These calculated values have been blurred a little, so none is exact.

Based on approximate r²SCAN, the (0/1−) charge transition level above the VBM for an O vacancy complexed with a Mg substitutional on Cu in cubic copper oxide (Cu2O) (Pn-3m) (remark: Mg_Cu–v_O(0) has rearranged away from the named sites) is estimated at 0.71 eV.
According to approximate r²SCAN, the (2+/1+) charge transition level above the VBM for S on C's site next to Sn on C's site in C (Fd-3m) equals about 1.7 eV.
For the (3−/4−) charge transition level above the VBM of a Hf substitutional on Al complexed with a C substitutional on Al in alpha-Al2O3 (R-3c) (remark: C_Al–Hf_Al(-3) has rearranged away from the named sites; the host may rearrange around C_Al–Hf_Al(-3); C_Al–Hf_Al(-4) can rearrange into a lower defect; C_Al–Hf_Al(-4) has rearranged away from the named sites; the host may rearrange around C_Al–Hf_Al(-4); C_Al–Hf_Al(-4) may not be converged), approximate PBE0 yields 6.8 eV.
System: an O vacancy complexed with an Al substitutional on Ga in monoclinic Ga2O3 (remark: Al_Ga–v_O(+2) has rearranged away from the named sites); functional: approximate r²SCAN; (2+/0) charge transition level above the VBM: about 1.84 eV.
